Surrogate-model predictions for possibly hypothetical materials

According to ML-r2SCAN+rVV10 shifted to the HSE06 gap, Nb(NH3)3F5 (space group No. 99) has a long-wavelength refractive-index anisotropy of 0.030. At the ML-r2SCAN+rVV10 shifted to the HSE06 gap level, BaSr3ThGa3N7 (space group No. 1) shows a long-wavelength refractive-index anisotropy of 0.071. According to ML-r2SCAN shifted to the HSE06 gap, RaIrF6 (space group R-3) has a long-wavelength refractive-index anisotropy of 0.050. According to ML-r2SCAN+rVV10 shifted to the HSE06 gap, C4H4PbO6 (space group P21/c) has a long-wavelength refractive-index anisotropy of 0.099.